Surrogate-model predictions

Compound & Symmetry & System & Method & Remark & Result \\
\hline
SiC & P63mc & As interstitial [+1], 4H & ML-r2SCAN & - & hopping barrier for long-range diffusion 2.42 eV \\
silicon & - & complex of a Cl atom at an interstitial site and interstitial Cu & ML-HSE06 & - & pair binding energy (Cl_i(+1) + Cu_i(+1) → Cl_i–Cu_i(+2)) -0.06 eV \\
GeO2 & P3121 & migration of interstitial P, α-quartz, charge +3 & surrogate r2SCAN & - & migration energy 1.43 eV \\
Ge & - & Ga_Ge + V_Ge complex, q = 0, diamond-cubic & surrogate r2SCAN & - & migration energy 0.82 eV \\
polar orthorhombic HfO2 & - & one Li atom in an interstitial position and a single Y atom replacing Hf on neighbouring sites & estimated HSE06 & - & binding energy (positive if they attract) (Y_Hf(0) + Li_i(+1) → Y_Hf–Li_i(+1)) 0.14 eV \\
rhombohedral LaAlO3 & R-3c & Lu-on-La substitution immediately neighbouring Zn occupying one Al site & surrogate HSE06 & - & binding energy of the 0 complex 0.1 eV \\
anatase (TiO2) & - & one Ni atom in an interstitial position and P substituting for O side by side & estimated HSE06 & - & binding energy (attraction positive) for P_O(+5) + Ni_i(+2) → P_O–Ni_i(+7) -0.65 eV \\
zinc-blende InP & - & Al occupying one In site directly beside the Cl-on-P substitution & estimated HSE06 & - & equilibrium binding energy at the valence band's top 0.05 eV \\
zinc-blende GaP & - & Ti on Ga's site next to a vacancy of P & surrogate HSE06 & shallow levels aren't counted & +1/0 ionization level above the VBM 0.74 eV \\
wurtzite GaN & - & Sn-on-Ga substitution as a nearest neighbour of Sr occupying one Ga site & estimated HSE06 & - & binding energy of the complex formed via Sn_Ga(+1) + Sr_Ga(0) → Sn_Ga–Sr_Ga(+1) 0.13 eV \\
cubic Sc2O3 & - & Si on Sc's site next to Sr on Sc's site & ML-HSE06 & - & binding energy at E_F = mid-gap 0.68 eV \\
bixbyite In2O3 & - & nearest-neighbour configuration of substitutional Zr on the In site and one Mn atom in an interstitial position & surrogate HSE06 & shallow levels aren't counted & +3/+2 level, VBM-referenced 1.55 eV \\
monoclinic ZrO2 & - & C at an interstitial site and a single Be interstitial on neighbouring sites & estimated HSE06 & shallow levels aren't counted & 0/-2 ionization level above the VBM 4.82 eV \\
Hf0.5Zr0.5O2 in hafnia's polar orthorhombic form, with Hf and Zr in alternate (001) planes & - & Ga_Hf-Re_Zr pair & ML-predicted HSE06 & - & energy released by the reaction Ga_Hf(-1) + Re_Zr(+2) → Ga_Hf–Re_Zr(+1) 0.56 eV \\
theta-Al2O3 & - & interstitial H next to interstitial O & ML-predicted HSE06 & shallow levels aren't counted & E(-1/-3) − E_VBM 5.7 eV \\
fluorite CaF2 & - & Nb atom occupying a Ca site paired with a V_F vacancy & ML-estimated HSE06 & shallow levels aren't counted & -1/-2 thermodynamic level below the CBM 0.44 eV \\